Learned estimates of DFT results for materials that may not exist

We ran ML-HSE06 on BeRuPtPd (space group F$\bar{4}$3m, cubic) and found that its estimated band gap is 0.00 eV.